Machine-learning estimates.

Calculations on Cr(110)/MoO3(100) with ML-r2SCAN+rVV10 (remark: this method failed a lab check) yield a work of adhesion (at most twice the metal's surface energy) of 2.39 J/m².

Calculations on Sn(100)/BaWO4(001) with ML-r2SCAN+rVV10 (remark: this method failed a lab check) yield a work of adhesion (at most twice the metal's surface energy) of 0.348 J/m².

Calculations on Cu(111) on CaMoO4(001) (scheelite structure) with ML-r2SCAN+rVV10 (remark: this method failed a lab check) yield a work of adhesion (at most twice the metal's surface energy) of 0.61 J/m².

Calculations on Mo(110)/Ca-terminated CaSnO3(010) with ML-r2SCAN+rVV10 (remark: this method failed a lab check) yield a work of adhesion (at most twice the metal's surface energy) of 1.34 J/m².

Calculations on NiAl(110)/Li2SiO3(100) with ML-r2SCAN+rVV10 (remark: this method failed a lab check) yield a work of adhesion (at most twice the metal's surface energy) of 0.495 J/m².

With ML-r2SCAN+rVV10, we obtain for Pd(001)/Ca-terminated CaTiO3(010) (remark: this method failed a lab check) a work of adhesion (at most twice the metal's surface energy) of 1.22 J/m².

With ML-r2SCAN+rVV10, we obtain for Sb(0001) on TiAl-ended Ti3AlC(111) (antiperovskite structure) (remark: this method failed a lab check) a work of adhesion (at most twice the metal's surface energy) of 0.59 J/m².

With ML-r2SCAN+rVV10, we obtain for Cu3Au(111)/Pd2Si(11−21) (remark: this method failed a lab check) a work of adhesion (at most twice the metal's surface energy) of 2.89 J/m².

With ML-r2SCAN+rVV10, we obtain for Pb(111)/SnO2(110) (remark: this method failed a lab check) a work of adhesion (at most twice the metal's surface energy) of 0.96 J/m².

With ML-r2SCAN+rVV10, we obtain for Cd(0001)/CuAlO2(01−12) (remark: this method failed a lab check) a work of adhesion (at most twice the metal's surface energy) of 0.66 J/m².

With ML-r2SCAN+rVV10, we obtain for CuAu(101)/KMgF3(110) (remark: this method failed a lab check) a work of adhesion (at most twice the metal's surface energy) of 0.491 J/m².

Calculations on CuAu(101) on SiO2(0001) (quartz structure) with ML-r2SCAN+rVV10 (remark: this method failed a lab check) yield a work of adhesion (at most twice the metal's surface energy) of 0.317 J/m².